Estimates from a network trained on simulations

Task: estimate the ML-r²SCAN shifted to the HSE06 gap result for ScSbSe (Pnma).
Answer: refractive index at 589 nm 4.8

Q: What does ML-r²SCAN give for La4RuAg2 (C2/m)?
A: The universal anisotropy index is 1.4.

Q: What does ML-r²SCAN give for orthorhombic Cu2IrO6 (Pnnm, orthorhombic)?
A: The lead of parallel spins over the best other order is -9 meV per magnetic atom.

Task: estimate the ML-r²SCAN result for tetragonal YPt2PdSi (P4/nmm, tetragonal).
Answer: elastic constant (C13) 134 GPa